GaTiMn2O6 in R3
functional: ML-r²SCAN+U
Poisson ratio (ν): 0.334

La3Pr5Co26B8 in P-6m2
functional: ML-DFT (r2SCAN)
Poisson ratio (ν): 0.311